Machine-learning estimates, not calculations

{"formula": "rutile GeO2", "case": "Be_Ge-Cl_O complex", "xc": "estimated HSE06", "remark": "shallow levels aren't counted", "ε(+1/0) above the valence band maximum [eV]": 0.58}
{"formula": "2H-WSe2", "sg": "P63/mmc", "case": "Ge at a site normally held by W as a nearest neighbour of a single Li atom replacing W", "xc": "ML-predicted HSE06", "remark": "shallow levels aren't counted", "transition level above valence band (0/-1) [eV]": 0.35}